## CsAcS2 (P63/mmc), S vacancy
ML-DD-RSH-CAM results
remark: further charges may be stable
(0/-1) level relative to the valence band maximum: 4.32 eV

## SnBeAg2S4 (I-4), Ag_{Sn}
ML-r2SCAN with HSE06 band edges results
remark: further charges may be stable
(0/-1) level relative to the valence band maximum: 0.90 eV

## CdGa4As4Se (R3m), P on Se's site
ML-r2SCAN with HSE06 band edges results
remark: further charges may be stable
(0/-1) level relative to the valence band maximum: 0.01 eV

## Y2O3 (P-3m1), H_{O}
ML-HSE06 hybrid DFT results
remark: further charges may be stable
(0/-1) level relative to the valence band maximum: 4.78 eV

## ordered Ga0.5Al0.5F3 (R-3), Co_{Al}
ML-HSE06 hybrid DFT results
remark: further charges may be stable
(0/-1) level relative to the valence band maximum: 4.64 eV

## YOF (P4/nmm), Zr_{Y}
ML-DD-RSH-CAM results
remark: further charges may be stable
(0/-1) level relative to the valence band maximum: 7.25 eV

## SmTaO4 (P2/c), Ta vacancy
ML-r2SCAN with HSE06 band edges results
remark: further charges may be stable; 4f levels left out
(0/-1) level relative to the valence band maximum: 2.15 eV

## TiMg2O4 (P4322), H_{i}
ML-DD-RSH-CAM results
remark: further charges may be stable
(0/-1) level relative to the valence band maximum: 6.11 eV

## GaS (P63/mmc), N_{S}
ML-DD-RSH-CAM results
remark: further charges may be stable
(0/-1) level relative to the valence band maximum: 0.98 eV

## BaWO4 (P4/nbm), O vacancy
ML-r2SCAN with HSE06 band edges results
remark: further charges may be stable
(0/-1) level relative to the valence band maximum: 5.32 eV

## PtK2Cl6 (Fm-3m), Pt_{i}
ML-HSE06 hybrid DFT results
remark: further charges may be stable
(0/-1) level relative to the valence band maximum: 2.65 eV

## InScN2 (Pna21), Ti on Sc's site
ML-r2SCAN with HSE06 band edges results
remark: further charges may be stable
(0/-1) level relative to the valence band maximum: 2.98 eV

## AlAgSe2 (I-42d), Ge_{Al}
ML-HSE06 hybrid DFT results
remark: further charges may be stable
(0/-1) level relative to the valence band maximum: 1.82 eV

## MgBa4Ge2N6 (Fddd), Si_{N}
ML-HSE06 hybrid DFT results
remark: further charges may be stable
(0/-1) level relative to the valence band maximum: 1.55 eV

## Pd2La2O5 (P42/m), C_{O}
ML-HSE06 hybrid DFT results
remark: further charges may be stable
(0/-1) level relative to the valence band maximum: 1.92 eV

## In2Ca2O5 (Ima2), N_{O}
ML-HSE06 hybrid DFT results
remark: further charges may be stable
(0/-1) level relative to the valence band maximum: 1.08 eV

## PtZnRa3O6 (R-3c), K_{Ra}
ML-HSE06 hybrid DFT results
remark: further charges may be stable
(0/-1) level relative to the valence band maximum: 0.39 eV

## VMgKO4 (R-3), Li_{V}
ML-HSE06 hybrid DFT results
remark: further charges may be stable
(0/-1) level relative to the valence band maximum: 2.91 eV

## InAgSeS (Cc), Ge_{Se}
ML-HSE06 hybrid DFT results
remark: further charges may be stable
(0/-1) level relative to the valence band maximum: 1.03 eV

## ordered GeSe0.875S0.125 (P-1), N_{S}
ML-r2SCAN+rVV10 with HSE06 band edges results
remark: further charges may be stable
(0/-1) level relative to the valence band maximum: 0.14 eV

## Ge10H12La2O16 (P21/c), C_{O}
ML-HSE06 hybrid DFT results
remark: further charges may be stable
(0/-1) level relative to the valence band maximum: 2.21 eV

## Al2GaSb3 (Cc), Ni_{Ga}
ML-HSE06 hybrid DFT results
remark: further charges may be stable
(0/-1) level relative to the valence band maximum: 0.07 eV

## Ag3Y3AsP3N10 (C2/c), V_{Ag}
ML-r2SCAN with HSE06 band edges results
remark: further charges may be stable
(0/-1) level relative to the valence band maximum: 0.33 eV

## TaTlS3 (Pnma), Ru_{Ta}
ML-r2SCAN with HSE06 band edges results
remark: further charges may be stable
(0/-1) level relative to the valence band maximum: 0.54 eV